Calculated results with some random noise added

We ran approximate HSE06 on a vacant Y site and the F_O substitutional defect side by side in C-type Y2O3 (remark: the host may rearrange around F_O–v_Y(+2); the host may rearrange around F_O–v_Y(+1)) and found that its transition level for +2/+1 relative to the VBM is 0.89 eV. We ran approximate HSE06 on a Fe_Ga substitution paired with a Li atom at an interstitial site in monoclinic Ga2O3 and found that its location of ε(+1/0) above the valence band edge is 3.22 eV.